Provenance: each value below was estimated by a machine-learned model emulating the named method, and none was calculated or measured. Some random noise has been added.

Note that the estimated r2SCAN dopant segregation energy (positive if the dopant prefers the semiconductor interior to every interface site) for an extra Cu atom between lattice sites at the HfIr3 (relaxed from COD 1522740)/SiGe (110) interface (remark: an idealized interface) is -1.5 eV.
With the estimated r2SCAN functional, the segregation energy (energy change on moving the dopant from inside the semiconductor to its most stable interface site) for Sn occupying one Si site at the plane of contact between Al2Hf2O7 and Si (001) (remark: an idealized interface; a learned potential made the glass) works out to about -0.18 eV.
Estimated dopant segregation energy for one Ni atom in an interstitial position at the junction of V3Ge (relaxed from COD 1538974) and Si (110) (remark: an idealized interface) (estimated r2SCAN): -1.2 eV.
The segregation energy (minimum dopant energy over interface sites minus its energy within the semiconductor) that estimated r2SCAN assigns to one Sc atom in an interstitial position at the interface of Si (111) with an overlayer of MgPd (remark: an idealized interface) is -1.7 eV.
Q: What is the estimated r2SCAN best-site segregation energy for the Sn/Ge (001) heterointerface hosting a single Zn interstitial (remark: an idealized interface)? A: about -2.04 eV.
In this work, the dopant segregation energy (positive if the dopant prefers the semiconductor interior to every interface site) for the C_i defect at the interface between ZrW2 and Si (001) (remark: an idealized interface) at the estimated r2SCAN level is about -2.5 eV.
Our estimated r2SCAN estimate of the interfacial segregation energy (energy at the preferred interface site, taking the semiconductor interior as zero) for one Sn atom in place of a host Si atom at the interface of SiGe (001) with an overlayer of Rh (remark: an idealized interface) is -0.35 eV.
With exchange and correlation described by estimated r2SCAN, the interfacial segregation energy for an interstitial Cl atom at the boundary between Si (001) and a film of Hf0.5Zr0.5O1.45N0.36 (remark: an idealized interface; a learned potential made the glass) is -4.0 eV.
With exchange and correlation described by estimated r2SCAN, the interfacial segregation energy (energy at the preferred interface site, taking the semiconductor interior as zero) for S on the Ge sublattice at the interface of Eu on Ge (001) (remark: an idealized interface) is -5.1 eV.
Using estimated r2SCAN, we find that the segregation energy (final minus initial energy as the dopant leaves the semiconductor interior for the best interface site) for CaGe2 on Si (111) with a single S interstitial at the interface (remark: an idealized interface) is -3.26 eV.
System: an extra Hf atom between lattice sites at the YGe/Ge (001) interface (remark: an idealized interface); functional: estimated r2SCAN; interface segregation energy (lowest-energy interface site minus semiconductor bulk site): about -2.52 eV.
